# Estimates from a network trained on simulations for possibly hypothetical materials (not first-principles results)

Q: What does an ML model of the study of a defect (r²SCAN, against HSE06's band edges) give for interstitial K in YCu2LuTeSe3 (space group P63mc) (remark: further charges may be stable)?
A: The defect formation energy E_f (EF at midgap, most favorable chemical potentials) is 2.91 eV.

Task: estimate the ML-r²SCAN+rVV10 result for Sr(BrS4)2·4H2O (space group P-1).
Answer: electron effective mass 2.8 m_e

Q: What does ML-HSE06 + SOC give for a GaSb/Zn0.8125Cd0.1875S0.75Se0.25 heterostructure, pseudomorphic on InAs(001) (remark: this method failed a lab check)?
A: The CBM of Zn0.8125Cd0.1875S0.75Se0.25 relative to GaSb is -0.42 eV.

Q: What does ML-DFT-HSE06 give for TiGa5Y3O14 (space group P321)?
A: The estimated band gap is 5.14 eV.

Q: What does ML-r²SCAN+rVV10 give for In7AsN6 (space group Cmc21)?
A: The ΔEf is -0.12 eV atom⁻¹.

Task: estimate the ML-r²SCAN+rVV10 with HSE06 band edges result for Bi(0001) on SrMoO4(112).
Answer: n-type Schottky barrier height 1.12 eV

Task: estimate the ML-DFT-r2SCAN result for RaLa4Sn4O15 (space group P-3c1).
Answer: ΔEf -2.78 eV atom⁻¹

Task: estimate the ML-DFT-r2SCAN result for a dilute Sn solute in V (space group P63/mmc).
Answer: enthalpy of solution from the pure element -0.45 eV